Surrogate-model predictions

| Crystal | Theory | Remark | W<sub>sep</sub> [J m⁻²] |
|---|---|---|---|
| Fm-3m NdN(100) on Pbcn Rh2O3(100) | surrogate r2SCAN+rVV10 | - | 3.29 |
| P-4m2 AlInP2(100) [zincblende (110)] on Fm-3m K2Te(111) | surrogate r2SCAN+rVV10 | - | 0.25 |
| Fm-3m Al(111) on Im-3m W(110) | surrogate r2SCAN+rVV10 | - | 4.18 |
| cubic TiC (100) deposited on tetragonal Ba<sub>2</sub>SnO<sub>4</sub> (001) | surrogate r2SCAN+rVV10 | this method failed a lab check: work of separation | 0.9 |
| cubic Ag (110) deposited on orthorhombic ZrGe<sub>2</sub> (021) | surrogate r2SCAN+rVV10 | - | 1.82 |
| Fd-3m LaPt2(111) on Fm-3m SrCl2(111) | surrogate r2SCAN+rVV10 | this method failed a lab check: work of separation | 0.33 |
| hexagonal Ni<sub>3</sub>N (11-21) deposited on rhombohedral RbYS<sub>2</sub> (0001) | surrogate r2SCAN+rVV10 | this method failed a lab check: work of separation | 0.42 |
| P4/nmm InBi(001) on Fd-3m C(110) | surrogate r2SCAN+rVV10 | this method failed a lab check: work of separation | 1.52 |
| Fm-3m TiC(100) on Fm-3m LaSe(100) | surrogate r2SCAN+rVV10 | - | 1.48 |
| cubic TbHg (100) deposited on cubic RuSe<sub>2</sub> (100) | surrogate r2SCAN+rVV10 | this method failed a lab check: work of separation | 3.16 |
| hexagonal Ti (0001) deposited on orthorhombic SrNbO<sub>3</sub> (101) | surrogate r2SCAN+rVV10 | - | 3.35 |
| tetragonal FePt (100) deposited on orthorhombic Sr<sub>2</sub>PdO<sub>3</sub> (001) | surrogate r2SCAN+rVV10 | this method failed a lab check: work of separation | 1.19 |
| LaAlO<sub>3</sub> (11−20) (rhombohedral perovskite structure) covered by Ni (111) | surrogate r2SCAN+rVV10 | this method failed a lab check: a work of adhesion's change between two substrates | 1.45 |
| rhombohedral Cs<sub>2</sub>O (0001) deposited on hexagonal MoS<sub>2</sub> (0001) | surrogate r2SCAN+rVV10 | - | 0.42 |
| cubic HoTe (100) deposited on orthorhombic Sr<sub>3</sub>P<sub>4</sub> (010) | surrogate r2SCAN+rVV10 | this method failed a lab check: work of separation | 0.8 |
| Fm-3m LaH2(111) on R-3m RbLuSe2(0001) | surrogate r2SCAN+rVV10 | this method failed a lab check: work of separation | 0.17 |